Estimates, from a fitted model

# ML-estimated bulk modulus [GPa]; ML-estimated θ_D [kelvins]; ML-estimated elastic modulus E [GPa]
Co<sub>2</sub>Sb<sub>2</sub>O<sub>7</sub> 183, 510, 213
CuErP<sub>2</sub> 110, 310, 132
Cd<sub>5</sub>CsF<sub>11</sub> 71, 280, 69
P-1 CuK2SO5 35.7, 310, 44.3
Zn<sub>0.95</sub>Ca<sub>0.05</sub>Ru<sub>2</sub>O<sub>6</sub> 184, 490, 183
Zr<sub>5</sub>Si<sub>3</sub>S 139, 430, 227
HgSe<sub>0.93</sub>S<sub>0.07</sub> 55, 150, 38.8
V2O 220, 580, 266
La<sub>2</sub>SrO<sub>4</sub> 91, 360, 123
MgP2 51, 410, 68
Al<sub>3</sub>Sn<sub>7</sub> 54, 240, 65
AgMnGe 77, 250, 91
Ir<sub>3</sub>Te<sub>2</sub>Cu 116, 200, 109
Nb<sub>0.7</sub>Mo<sub>0.3</sub> 199, 320, 152
La<sub>5</sub>Ti<sub>5</sub>O<sub>16.709</sub>S<sub>0.341</sub> 146, 460, 194
Pd<sub>3</sub>Mo<sub>3</sub>C 269, 370, 261